Values estimated by a neural network for real and hypothetical materials (not first-principles results)

Calculations on substitutional Si on the Ga site (Si_Ga) in Mg2GaAsN4 (I-4, #82) with an ML model of the study of a defect (r2SCAN, against HSE06's band edges) (remark: further charges may be stable) yield a formation energy of the defect with the Fermi level at mid-gap, under growth conditions that favour it of 0.33 eV.
With ML-r2SCAN+rVV10 with HSE06 band edges, we obtain for the Hg vacancy (V_Hg) in MgHg2S3 (Cc, #9) (growth conditions giving the lowest defect formation energy) (remark: further charges may be stable) a formation energy with the Fermi level at midgap of 1.93 eV.
With ML-r2SCAN+rVV10 with HSE06 band edges, we obtain for the Zn interstitial (Zn_i) in AsS2 (P21, #4) (growth conditions giving the lowest defect formation energy) (remark: further charges may be stable) a formation energy with the Fermi level at midgap of 2.03 eV.
With ML-r2SCAN with HSE06 band edges, we obtain for the As vacancy (V_As) in MgAs2 (P21/c, #14) (growth conditions giving the lowest defect formation energy) (remark: further charges may be stable) a formation energy with the Fermi level at midgap of 2.02 eV.
With ML-r2SCAN+rVV10 with HSE06 band edges, we obtain for a Te-on-Mg antisite defect (Te_Mg) in ordered Mg0.25Zn0.75Te0.25S0.75 (Cmc21, #36) (growth conditions giving the lowest defect formation energy) (remark: further charges may be stable) a formation energy with the Fermi level at midgap of 2.15 eV.
With ML-r2SCAN with HSE06 band edges, we obtain for the O vacancy (V_O) in Sc3GaO6 (Cmc21, #36) (growth conditions giving the lowest defect formation energy) (remark: further charges may be stable) a formation energy with the Fermi level at midgap of 0.75 eV.
Calculations on substitutional N on the O site (N_O) in MgGa2O4 (Imma, #74) (growth conditions giving the lowest defect formation energy) with ML-r2SCAN with HSE06 band edges (remark: further charges may be stable) yield a formation energy with the Fermi level at midgap of 2.50 eV.
Calculations on substitutional Ba on the K site (Ba_K) in KAsOF4 (P21/c, #14) (growth conditions giving the lowest defect formation energy) with ML-r2SCAN with HSE06 band edges (remark: further charges may be stable) yield a formation energy with the Fermi level at midgap of -0.07 eV.
With ML-r2SCAN with HSE06 band edges, we obtain for substitutional K on the Ba site (K_Ba) in BaGeO3 (P212121, #19) (growth conditions giving the lowest defect formation energy) (remark: further charges may be stable) a formation energy with the Fermi level at midgap of 0.47 eV.
With ML-r2SCAN+rVV10 with HSE06 band edges, we obtain for a S-on-Te antisite defect (S_Te) in ordered ZnTe0.5S0.5 (P-4m2, #115) (growth conditions giving the lowest defect formation energy) (remark: further charges may be stable) a formation energy with the Fermi level at midgap of -0.07 eV.
With ML-r2SCAN with HSE06 band edges, we obtain for substitutional Be on the Al site (Be_Al) in Ca3Al2Si3O12 (Ia-3d, #230) (growth conditions giving the lowest defect formation energy) (remark: further charges may be stable) a formation energy with the Fermi level at midgap of 0.95 eV.
With an ML model of the study of a defect (r2SCAN+rVV10, against HSE06's band edges), we obtain for interstitial Ni in BiIn3S4 (Cc) (remark: further charges may be stable) a formation energy of the defect with the Fermi level at mid-gap, under growth conditions that favour it of 0.40 eV.
Calculations on substitutional Mg on the Y site (Mg_Y) in YAl7N8 (Cm, #8) (growth conditions giving the lowest defect formation energy) with ML-r2SCAN with HSE06 band edges (remark: further charges may be stable) yield a formation energy with the Fermi level at midgap of -1.16 eV.
With an ML model of the study of a defect (r2SCAN+rVV10, against HSE06's band edges), we obtain for the H interstitial (H_i) in ordered In0.125Al0.875As (F-43m, #216) (remark: further charges may be stable) a formation energy of the defect with the Fermi level at mid-gap, under growth conditions that favour it of 1.91 eV.
Calculations on Cd vacancy in Cd2SnSiAs4 (I-4) (in the growth that favours it most) with ML-r2SCAN with HSE06 band edges (remark: further charges may be stable) yield a formation energy with the Fermi level at midgap of 1.58 eV.
Calculations on the H interstitial (H_i) in Cu2ZnSiSe4 (P-421m, #113) with an ML model of the study of a defect (r2SCAN, against HSE06's band edges) (remark: further charges may be stable) yield a formation energy of the defect with the Fermi level at mid-gap, under growth conditions that favour it of 1.79 eV.
With ML-r2SCAN+rVV10 with HSE06 band edges, we obtain for interstitial H in Cd2SeS (P-4m2) (in the growth that favours it most) (remark: further charges may be stable) a formation energy with the Fermi level at midgap of 1.20 eV.
With ML-r2SCAN+rVV10 with HSE06 band edges, we obtain for the Tl vacancy (V_Tl) in Tl3SbS3 (R3m, #160) (growth conditions giving the lowest defect formation energy) (remark: further charges may be stable) a formation energy with the Fermi level at midgap of 0.33 eV.
With ML-r2SCAN with HSE06 band edges, we obtain for a Ba-on-Ti antisite defect (Ba_Ti) in Ba2TiO4 (Fmm2, #42) (growth conditions giving the lowest defect formation energy) (remark: further charges may be stable) a formation energy with the Fermi level at midgap of 3.60 eV.
Calculations on interstitial Sb in Sr2ZnSb2 (Ibam) (in the growth that favours it most) with ML-r2SCAN+rVV10 with HSE06 band edges (remark: further charges may be stable) yield a formation energy with the Fermi level at midgap of 2.00 eV.
With ML-r2SCAN with HSE06 band edges, we obtain for substitutional W on the Nb site (W_Nb) in BiNbSiO6 (P312, #149) (growth conditions giving the lowest defect formation energy) (remark: further charges may be stable) a formation energy with the Fermi level at midgap of -0.46 eV.
With ML-r2SCAN with HSE06 band edges, we obtain for substitutional C on the Bi site (C_Bi) in LiAl3In4BiO13 (Pbca, #61) (growth conditions giving the lowest defect formation energy) (remark: further charges may be stable) a formation energy with the Fermi level at midgap of 2.73 eV.
Calculations on substitutional La on the Ca site (La_Ca) in CaSiO3 (P21/c, #14) (growth conditions giving the lowest defect formation energy) with ML-r2SCAN with HSE06 band edges (remark: further charges may be stable) yield a formation energy with the Fermi level at midgap of -0.85 eV.
Calculations on substitutional Na on the Mg site (Na_Mg) in MgC20N2F28 (P-1, #2) with an ML model of the study of a defect (r2SCAN+rVV10, against HSE06's band edges) (remark: further charges may be stable) yield a formation energy of the defect with the Fermi level at mid-gap, under growth conditions that favour it of -1.00 eV.